Estimated by a model fitted to DFT

According to surrogate r2SCAN+rVV10, rhombohedral GeSb2Te4(0001)/cubic CdF2(110) has a work of separation of 0.39 J/m². At the surrogate r2SCAN+rVV10 level, tetragonal Mo2N(001)/monoclinic Sr2Ru3O10(100) shows a work of separation of 2.49 J/m². According to surrogate r2SCAN+rVV10, C2/m TiO(20-1) on P4/mmm TiAl(110) has a work of separation of 3.11 J/m². At the surrogate r2SCAN+rVV10 level, cubic TiW(100) [bcc (100)]/orthorhombic Pb3O4(100) (remark: this method failed a lab check: work of separation) shows a work of separation of 3.77 J/m². At the surrogate r2SCAN+rVV10 level, orthorhombic CaH2(011)/matlockite-type CaHBr(001) shows a work of separation of 0.25 J/m². According to surrogate r2SCAN+rVV10, C2/m Ni3Sn4(001) on I41/amd WB(112) has a work of separation of 2.73 J/m². At the surrogate r2SCAN+rVV10 level, hexagonal Cd(10-11)/tetragonal MgSiAs2(100) (remark: this method failed a lab check: work of separation) shows a work of separation of 1.02 J/m². At the surrogate r2SCAN+rVV10 level, cubic LaNi2(100)/rhombohedral RbDyO2(10-14) (remark: this method failed a lab check: work of separation) shows a work of separation of 1.39 J/m². According to surrogate r2SCAN+rVV10, P21/c SrNb2O6(011) on R-3m LaCuO2(01-12) has a work of separation of 1.03 J/m². According to surrogate r2SCAN+rVV10, Cmcm NiB(010) on Pm-3m TbHg(100) has a work of separation of 3.21 J/m². At the surrogate r2SCAN+rVV10 level, C2/m Nb6C5(110) on P-3m1 Mg3Sb2(10-11) (remark: this method failed a lab check: work of separation) shows a work of separation of 1.72 J/m². According to surrogate r2SCAN+rVV10, B1 CdO(100)/orthorhombic Ge2ON2(110) has a work of separation of 1.63 J/m². At the surrogate r2SCAN+rVV10 level, tetragonal MoO2(100)/tetragonal Ca2ZnN2(001) (remark: this method failed a lab check: work of separation) shows a work of separation of 1.06 J/m². According to surrogate r2SCAN+rVV10, tetragonal MoO2(101)/hexagonal BaAg5(0001) has a work of separation of 1.68 J/m². According to surrogate r2SCAN+rVV10, face-centered cubic Pd(100)/tetragonal Cu2CdSiTe4(103) (remark: this method failed a lab check: work of separation) has a work of separation of 2.57 J/m². At the surrogate r2SCAN+rVV10 level, Fm-3m Co(111) on R-3c Ti2O3(11-20) shows a work of separation of 2.63 J/m². At the surrogate r2SCAN+rVV10 level, Cmcm CaTi2O4(021) on Pm-3m LaZn(110) shows a work of separation of 2.73 J/m². At the surrogate r2SCAN+rVV10 level, tetragonal WSi2(001)/hexagonal MoS2(0001) (remark: this method failed a lab check: work of separation) shows a work of separation of 0.55 J/m². At the surrogate r2SCAN+rVV10 level, zircon-type CaCrO4(101)/cubic spinel ZnAl2S4(110) shows a work of separation of 0.59 J/m². According to surrogate r2SCAN+rVV10, cubic TiIr3(100)/monoclinic Hf2Te(001) has a work of separation of 2.81 J/m². According to surrogate r2SCAN+rVV10, trigonal Sb2Te(0001)/cubic TaC(100) has a work of separation of 0.76 J/m². According to surrogate r2SCAN+rVV10, F-43m NiMnSb(110) on Pm-3m BaZrO3(110) (remark: this method failed a lab check: work of separation) has a work of separation of 1.9 J/m². At the surrogate r2SCAN+rVV10 level, body-centered cubic Ra(110)/CrB-type NiB(010) shows a work of separation of 1.67 J/m². According to surrogate r2SCAN+rVV10, rhombohedral RbPrSe2(10-14)/orthorhombic PbCl2(100) has a work of separation of 0.57 J/m². At the surrogate r2SCAN+rVV10 level, tetragonal FePt(101)/MgCu2-type NdPt2(110) shows a work of separation of 3.16 J/m². According to surrogate r2SCAN+rVV10, cubic Sc3InN(110)/rhombohedral B6As(10-11) (remark: this method failed a lab check: work of separation) has a work of separation of 3.14 J/m². At the surrogate r2SCAN+rVV10 level, hexagonal LaCu2(0001)/orthorhombic ScGe(001) shows a work of separation of 2.38 J/m². At the surrogate r2SCAN+rVV10 level, monoclinic NbSb2(10-1)/hexagonal WN(10-10) shows a work of separation of 0.63 J/m². According to surrogate r2SCAN+rVV10, trigonal Sb2Te(0001)/hexagonal CdS(0001)B (remark: this method failed a lab check: work of separation) has a work of separation of 0.42 J/m². At the surrogate r2SCAN+rVV10 level, Zn(0001) in contact with YB-ended YB2(11−21) (remark: this method has passed no lab check, and failed one on pairs that react) shows a work of separation of 1.81 J/m². At the surrogate r2SCAN+rVV10 level, hexagonal Cd(10-10)/tetragonal Zr5Te4(110) shows a work of separation of 0.94 J/m². According to surrogate r2SCAN+rVV10, P-3m1 TiTe2(0001) on R-3c Fe2O3(0001) (remark: this method failed a lab check: work of separation) has a work of separation of 0.49 J/m².